# Surrogate-model predictions (not simulated directly)

tetragonal Ga3Rh5Si2 (gallium rhodium silicide) in No. 127, neutral Si vacancy (V_Si), under silicon-rich conditions | ML-r2SCAN meta-GGA | ΔEf: 1.18 eV